Estimates for ideal, clean interfaces

{"compound": "HfO₂(001) (baddeleyite structure) covered by Mo(110)", "method": "ML-r²SCAN+rVV10", "remark": "this method failed a lab check: a work of adhesion's change between two substrates", "work of separation [J/m²]": 2.14}
{"compound": "CdF₂(110) on GeSe(001)", "method": "ML-r²SCAN+rVV10", "work of separation [J/m²]": 0.41}
{"compound": "Ag₂BaSnSe₄(001) on SrCO₃(101)", "method": "ML-r²SCAN+rVV10", "work of separation [J/m²]": 0.44}
{"compound": "PrHg(111) on K₂Se(111)", "method": "ML-r²SCAN+rVV10", "remark": "this method failed a lab check: work of separation", "work of separation [J/m²]": 0.84}
{"compound": "Pm-3m LaSn3(111) on P-6c2 BaTiSi3O9(0001)", "method": "ML-r²SCAN+rVV10", "remark": "this method failed a lab check: work of separation", "work of separation [J/m²]": 1.41}
{"compound": "La₁₀Si₈O₃(101̄0) on Ti₃AlC₂(0001)", "method": "ML-r²SCAN+rVV10", "work of separation [J/m²]": 2.73}
{"compound": "BaO-terminated BaSnO₃(001) (cubic perovskite structure) covered by Al(111)", "method": "ML-r²SCAN+rVV10", "remark": "this method failed a lab check: a work of adhesion's change between two substrates", "work of separation [J/m²]": 1.07}
{"compound": "Pm-3m AuZn(110) on F-43m AlP(110)", "method": "ML-r²SCAN+rVV10", "remark": "this method failed a lab check: work of separation", "work of separation [J/m²]": 1.45}
{"compound": "P63/mmc Dy(10-10) on Pnma Pt2Ge3(201)", "method": "ML-r²SCAN+rVV10", "work of separation [J/m²]": 3.16}
{"compound": "P6/mmm YbSi2(11-20) on P63/mmc Cd(0001)", "method": "ML-r²SCAN+rVV10", "work of separation [J/m²]": 1.02}
{"compound": "InGaAs₂(100) [zincblende (110)] on Ba₂CaWO₆(112)", "method": "ML-r²SCAN+rVV10", "work of separation [J/m²]": 0.93}
{"compound": "Ba₂Nb₅O₉(001) on SrCl₂(110)", "method": "ML-r²SCAN+rVV10", "remark": "this method failed a lab check: work of separation", "work of separation [J/m²]": 0.7}
{"compound": "Ir₂Si(001) on SrN₂O₆(110)", "method": "ML-r²SCAN+rVV10", "remark": "this method failed a lab check: work of separation", "work of separation [J/m²]": 0.84}
{"compound": "ZnF₂(100) (rutile structure) covered by NiAl(110)", "method": "ML-r²SCAN+rVV10", "remark": "this method has passed no lab check, and failed one on pairs that react", "work of separation [J/m²]": 0.77}
{"compound": "I4/mcm Co2B(101) on P21/m TiS3(10-1)", "method": "ML-r²SCAN+rVV10", "remark": "this method failed a lab check: work of separation", "work of separation [J/m²]": 1.94}
{"compound": "Pm-3m VRh3(100) on Fm-3m Ag(111)", "method": "ML-r²SCAN+rVV10", "work of separation [J/m²]": 3.17}
{"compound": "HfB₂(101̄1) on Zr(0001)", "method": "ML-r²SCAN+rVV10", "work of separation [J/m²]": 4.4}
{"compound": "Pm-3m BaMoO3(110) on P63/m Nb3S4(11-20)", "method": "ML-r²SCAN+rVV10", "work of separation [J/m²]": 1.01}
{"compound": "Sn-terminated SrSnO₃(010) (orthorhombic perovskite structure) covered by Au(111)", "method": "ML-r²SCAN+rVV10", "remark": "this method failed a lab check: a work of adhesion's change between two substrates", "work of separation [J/m²]": 1.03}
{"compound": "HfTe₃(001) on HgCdO₂(111̄)", "method": "ML-r²SCAN+rVV10", "remark": "this method failed a lab check: work of separation", "work of separation [J/m²]": 0.47}
{"compound": "FePt(001) on cubic CdSe(100)", "method": "ML-r²SCAN+rVV10", "remark": "this method failed a lab check: work of separation", "work of separation [J/m²]": 2.16}
{"compound": "RuO₂(101) on YSi(001)", "method": "ML-r²SCAN+rVV10", "work of separation [J/m²]": 3.26}
{"compound": "TaSi₂(101̄0) on tetragonal MoO₂(100)", "method": "ML-r²SCAN+rVV10", "work of separation [J/m²]": 2.27}
{"compound": "Al(001) on Si-ended La2SiO5(010) (X1 oxyorthosilicate structure)", "method": "ML-r²SCAN+rVV10", "remark": "this method failed a lab check: a work of adhesion's change between two substrates", "work of separation [J/m²]": 0.95}